Estimates, from a fitted model

Columns: ML-estimated bandgap [electron-volts]; ML-estimated elastic modulus E [GPa]; ML-estimated formation energy [eV/atom]; ML-estimated bulk modulus B [GPa]; ML-estimated atomic volume [Å³ per atom]
LiBr0.9Cl0.1 7.32 40.4 -1.8 27.3 20.7
Rb2Ga2GeSe6 2.27 29.9 -0.9 18.9 29.6
CsSmSiSe4 [P212121] 2.63 30.0 -1.5 21.3 30.6
SrNbN0.8As0.2O2 [I4/mcm, #140] 1.68 208 -2.5 144 13.92
H4Pb3As0.1C3.9Br4O4 3.45 25.8 -0.73 22.9 17.39
BaZnSiS4 4.25 53 -1.5 39.0 24.4
CoLaS3 0.58 95 -1.5 77 19.31
Cu0.01Ag0.99Hg2AlS4 1.61 49.4 -0.54 59 22.9
K1.8Cs1.2AsS4 3.01 17.1 -1.1 16.8 31.3
Sr3In2Se2S4 [R-3m, #166] 2.64 54 -1.7 44.6 26.6
AlInS3 2.85 49.9 -1.1 36.6 22.9
Cs9Bi13S24 1.31 35.1 -0.72 25.7 31.5
PMnS 1.04 172 -0.65 78 15.31
Hg0.95Cu0.05S [P63mc, #186] 1.48 38.3 -0.23 48.0 24.3
Ti0.89Zr0.11S2 0.79 68 -1.5 45.9 19.55
Ag2MgSnS4 2.17 43.2 -0.65 51 23.5
Cs5Ti6Ag0.9Cu0.1Se27 1.08 27.9 -0.9 19.7 29.0
Rb2SrIn3Ag11S12 1.64 42.2 -0.60 44.5 23.0
Sb0.1Bi0.9SeI 1.33 27.4 -0.35 22.3 32.3
Cs0.8Rb0.2SbTe2 0.58 24.6 -0.58 17.9 40.4
K2ZnGe2Se6 2.17 29.9 -0.8 20.3 28.1
Fe2BP2.97Sb0.03O12 3.46 113 -2.3 68 11.50
Zr0.01Ti0.99O2 3.17 269 -3.3 209 10.64
Zn0.93Cd0.07S 3.46 84 -1.0 75 20.2
ordered Bi2Te0.8S2.2 0.40 48.5 -0.28 38.9 27.9
Sr0.75Ca0.25CuSeF 2.76 80 -2.2 68 18.01
Mn0.3Co0.7PS3 1.96 48.1 -0.53 34.2 19.89
Ge1.7Sn0.3Sb2Te5 0.47 48.0 -0.18 37.3 30.1
Tb4Si(STe)4 1.41 66 -1.7 56 26.1
KP0.5Ta0.5O3 4.24 119 -2.8 75 14.56
Ga0.29AsIn0.71 0.57 80 -0.31 62 26.3
Cs2AgBi0.07Sb0.93Br6 2.14 23.4 -1.2 22.9 35.7